Machine-learning estimates for known or invented materials

When Al4CS4 (110) (Cmc2_1) (from the bulk band edges) is calculated with ML-DFT-r2SCAN, the ionization potential (IP) is 6.72 eV. We ran ML-DFT-HSE06 on the (001) surface of MgMnO2 (P21/c) (from the bulk band edges) and found that its ionization potential (IP) is 4.89 eV.